ML estimates (not simulated directly).

[ML-r²SCAN+rVV10] amorphous Al72Nb14B14 oxide (remark: a learned potential made the glass): formation energy E_f = -3.06 eV atom⁻¹
[ML-r²SCAN+rVV10] a-Ga–Ti–O–N (33.6 at.% Ga, 8.9 at.% Ti, 35.6 at.% O and 21.8 at.% N) (remark: a learned potential made the glass): formation energy E_f = -1.70 eV atom⁻¹
[ML-r²SCAN+rVV10] a-Ca–Al–O–N (37.7 at.% Ca, 14 at.% Al, 27.5 at.% O and 20.8 at.% N) (remark: a learned potential made the glass): formation energy E_f = -2.16 eV atom⁻¹
[ML-r²SCAN+rVV10] amorphous Ag15P16Si8As61 (remark: a learned potential made the glass): formation energy E_f = 0.11 eV atom⁻¹
[ML-r²SCAN+rVV10] a-La33.5Sn5.4O61.1 (remark: a learned potential made the glass): formation energy E_f = -3.40 eV atom⁻¹
[ML-r²SCAN+rVV10] a-B23.2Sc16.8O60 (remark: a learned potential made the glass): formation energy E_f = -3.09 eV atom⁻¹
[ML-r²SCAN+rVV10] a-Ta19.5Si10.5O69.9 (remark: a learned potential made the glass): formation energy E_f = -3.00 eV atom⁻¹
[ML-r²SCAN+rVV10] a-Si31.9Y1.7O66.4 (remark: a learned potential made the glass): formation energy E_f = -3.01 eV atom⁻¹
[ML-DFT-r2SCAN] a-CoGeP (atomic ratio Co:Ge:P = 59:10:31) (remark: a learned potential made the glass): formation energy E_f = -0.20 eV atom⁻¹
[ML-r²SCAN+rVV10] a-Zn25.5Sn9.2Si7.1O58.2 (remark: a learned potential made the glass): formation energy E_f = -1.91 eV atom⁻¹
[ML-r²SCAN+rVV10] a-Hf26.1Sr7.6La2.5O63.7 (remark: a learned potential made the glass): formation energy E_f = -3.68 eV atom⁻¹
[ML-r²SCAN+rVV10] a-GaSbTe (atomic ratio Ga:Sb:Te = 16:6:78) (remark: a learned potential made the glass): formation energy E_f = -0.06 eV atom⁻¹
[ML-DFT-r2SCAN] amorphous Co87B5P8 (remark: a learned potential made the glass): formation energy E_f = 0.03 eV atom⁻¹
[ML-r²SCAN+rVV10] a-Si–La–Al–O–N (17.1 at.% Si, 13.2 at.% La, 8.5 at.% Al, 50.2 at.% O and 11 at.% N) (remark: a learned potential made the glass): formation energy E_f = -2.96 eV atom⁻¹
[ML-r²SCAN+rVV10] amorphous Ba77Hf14Ti9 oxide (remark: a learned potential made the glass): formation energy E_f = -3.16 eV atom⁻¹
[ML-r²SCAN+rVV10] amorphous As11Sn3S61Te25 (remark: a learned potential made the glass): formation energy E_f = 0.05 eV atom⁻¹
[ML-r²SCAN+rVV10] amorphous Hf76Ni18Ta6 oxide (remark: a learned potential made the glass): formation energy E_f = -3.46 eV atom⁻¹
[ML-r²SCAN+rVV10] a-Zn30.6Zr11.8Ga1.3O56.2 (remark: a learned potential made the glass): formation energy E_f = -2.29 eV atom⁻¹
[ML-r²SCAN+rVV10] a-GeAsSbTe (atomic ratio Ge:As:Sb:Te = 11:10:51:28) (remark: a learned potential made the glass): formation energy E_f = 0.08 eV atom⁻¹
[ML-r²SCAN+rVV10] a-Hf–Al–O–N (28.2 at.% Hf, 7.5 at.% Al, 57.9 at.% O and 6.4 at.% N) (remark: a learned potential made the glass): formation energy E_f = -3.42 eV atom⁻¹
[ML-r²SCAN+rVV10] a-Y21.8Si7.8Ge7.4O63 (remark: a learned potential made the glass): formation energy E_f = -3.25 eV atom⁻¹
[ML-DFT-r2SCAN] FeYZrSi amorphous alloy (atomic ratio Fe:Y:Zr:Si = 75:11:5:9) (remark: a learned potential made the glass): formation energy E_f = 0.00 eV atom⁻¹
[ML-DFT-r2SCAN] amorphous W45Al42N13 (remark: a learned potential made the glass): formation energy E_f = 0.00 eV atom⁻¹
[ML-r²SCAN+rVV10] amorphous Hf49B26Si25 oxide (remark: a learned potential made the glass): formation energy E_f = -3.22 eV atom⁻¹
[ML-r²SCAN+rVV10] melt-quenched amorphous Fe6Si57C28H9 (density 2.433 g/cm³) (remark: a learned potential made the glass): formation energy E_f = 0.18 eV atom⁻¹
[ML-r²SCAN+rVV10] a-B12.2Si10Ti9.6Ba5.2O62.9 (remark: a learned potential made the glass): formation energy E_f = -2.99 eV atom⁻¹
[ML-DFT-r2SCAN] SrTaSiB amorphous alloy (atomic ratio Sr:Ta:Si:B = 53:27:12:8) (remark: a learned potential made the glass): formation energy E_f = 0.01 eV atom⁻¹
[ML-r²SCAN+rVV10] a-Si–B–O–N (34.1 at.% Si, 5.1 at.% B, 30.4 at.% O and 30.4 at.% N) (remark: a learned potential made the glass): formation energy E_f = -1.86 eV atom⁻¹
[ML-r²SCAN+rVV10] a-GeSbTeSe (atomic ratio Ge:Sb:Te:Se = 27:31:36:6) (remark: a learned potential made the glass): formation energy E_f = 0.06 eV atom⁻¹
[ML-r²SCAN+rVV10] a-B21.5Al9.2Zr7.7O61.5 (remark: a learned potential made the glass): formation energy E_f = -2.93 eV atom⁻¹
[ML-DFT-r2SCAN] FeSiP amorphous alloy (atomic ratio Fe:Si:P = 69:7:24) (remark: a learned potential made the glass): formation energy E_f = -0.16 eV atom⁻¹
[ML-r²SCAN+rVV10] amorphous Al44Sn35Zn21 oxide (remark: a learned potential made the glass): formation energy E_f = -2.33 eV atom⁻¹